Machine-learning estimates, not calculations

crystal; theory; W_sep [J/m²]
YAg (100) [Pm3̄m] covered by AuSn (0001) [P6₃/mmc]; ML-r2SCAN+rVV10; 3.5